Calculated results with some random noise added

m-ZrO2, single Sr atom replacing Zr with a single Sr atom replacing Zr as its nearest neighbour by approximate HSE06 (remark: the host may rearrange around Sr_Zr–Sr_Zr(-2)) -> -2/-4 level relative to the VBM 1.78 eV